# Surrogate-model predictions for real and hypothetical materials (not first-principles results)

When glassy Si0.68Al0.21La0.11O1.84 is calculated with ML-r2SCAN with HSE06's shift (remark: a learned potential made the glass; this method failed a lab check), the predicted Eg (Tauc) is 6.68 eV.
When glassy Al0.42La0.3Ti0.28O1.64 is calculated with ML-r2SCAN with HSE06's shift (remark: a learned potential made the glass; this method failed a lab check), the predicted Eg (Tauc) is 4.61 eV.
When glassy Si0.61Zn0.26Hf0.13O1.74 is calculated with ML-r2SCAN with HSE06's shift (remark: a learned potential made the glass; this method failed a lab check), the predicted Eg (Tauc) is 5.33 eV.
We ran ML-r2SCAN with HSE06's shift on glassy As20Bi34Li23Se23 (remark: a learned potential made the glass; this method failed a lab check) and found that its predicted Eg (Tauc) is 1.09 eV.
When glassy Si0.62Zr0.23Ca0.15O1.85 is calculated with ML-r2SCAN with HSE06's shift (remark: a learned potential made the glass; this method failed a lab check), the predicted Eg (Tauc) is 5.88 eV.
When amorphous Sb13In11Se43Te33 is calculated with ML-r2SCAN with HSE06's shift (remark: a learned potential made the glass; this method failed a lab check), the predicted Eg (Tauc) is 0.82 eV.
We ran ML-r2SCAN with HSE06's shift on glassy Al0.84Pb0.06Ta0.06Zr0.04O1.55 (remark: a learned potential made the glass; this method failed a lab check) and found that its predicted Eg (Tauc) is 5.05 eV.
We ran ML-r2SCAN with HSE06's shift on glassy Al0.51B0.31Si0.18O1.59 (remark: a learned potential made the glass; this method failed a lab check) and found that its predicted Eg (Tauc) is 6.55 eV.
When amorphous Si51Al42B7 oxide is calculated with ML-r2SCAN with HSE06's shift (remark: a learned potential made the glass; this method failed a lab check), the predicted Eg (Tauc) is 6.49 eV.
We ran ML-r2SCAN with HSE06's shift on amorphous Zr76Ti24 oxide (remark: a learned potential made the glass; this method failed a lab check) and found that its predicted Eg (Tauc) is 4.40 eV.
When glassy Ag48Se52 is calculated with ML-r2SCAN with HSE06's shift (remark: a learned potential made the glass; this method failed a lab check), the predicted Eg (Tauc) is 0.92 eV.
When glassy Zr0.45La0.45Ta0.1O1.825 is calculated with ML-r2SCAN with HSE06's shift (remark: a learned potential made the glass; this method failed a lab check), the predicted Eg (Tauc) is 5.13 eV.